Learned estimates of DFT results for known or invented materials (not calculations):

[ML-r2SCAN+U] V3Cu16P21O40 (space group P1): estimated Eg = 0.56 eV
[ML-r2SCAN] Sr4AlSn12N3 (space group #223): estimated Eg = 0.00 eV